Rough figures, taken from calculations and perturbed at random.

[approximate DFT-HSE06] The pair binding energy (Fermi level at the host's own trapped hole's level, > 0 is attractive) for the Cu interstitial neighboring Lu incorporated on the Hf sublattice (Cu_i–Lu_Hf) in monoclinic HfO2 (P21/c) is about 0.33 eV.
This section concerns Cl as an interstitial at the interface of Si0.5Ge0.5 on Ge(001) (0.78×10¹⁴ per cm²) (remark: the alloy is an ordered stand-in), whose segregation energy relative to bulk germanium in approximate DFT-r2SCAN is about -0.24 eV.
Our approximate DFT-r2SCAN estimate of the impurity segregation energy (interface minus bulk In0.5Ga0.5As) for Sn in place of Ga or In at the interface of In0.5Ga0.5As on InP(001) (0.72×10¹⁴ per cm²) is 0.00 eV.
Density functional theory with approximate DFT-r2SCAN puts the segregation energy relative to bulk silicon for an interfacial B_Ge or B_Si defect in the Si0.5Ge0.5/Si(111) heterostructure (1.95×10¹⁴/cm²) (remark: the alloy is an ordered stand-in) at -0.32 eV.
When tetragonal CuAlSe2(110)/cubic K2PdCl6(110) is treated with approximate r2SCAN+rVV10, the work of separation is about 0.45 J m-2.
Question: For PtSe2/GaTe bilayer (remark: this method failed a lab check: barrier for holes), what is the VBO (GaTe relative to PtSe2) in approximate r2SCAN+rVV10 with HSE06 band edges? Answer: about -0.19 eV.
We report the approximate DFT-r2SCAN segregation energy relative to bulk silicon for substitutional Te on Ge or Si sites at the Si/Si0.75Ge0.25(001) heterointerface (1.66×10¹⁴/cm²) (remark: the alloy is an ordered stand-in) as 0.03 eV.
